At the ML-r2SCAN+rVV10 level, a Hf (0001) coating on Ta-terminated Ta₂AlC (0001) (remark: this method failed a lab check) shows a work of interfacial separation per unit area of 4.6 J/m2. According to ML-r2SCAN+rVV10, an Ir (001) coating on TaB (101) (remark: this method failed a lab check) has a work of interfacial separation per unit area of 5.5 J/m2. According to ML-r2SCAN+rVV10, a Ca (001) coating on β-gallia-structured Ga₂O₃ (010) (remark: this method failed a lab check) has a work of interfacial separation per unit area of 2.7 J/m2. According to ML-r2SCAN+rVV10, TiN(001) on Mo2B(101) (CuAl2 structure) (remark: this method failed a lab check) has a work of interfacial separation per unit area of 2.9 J/m2.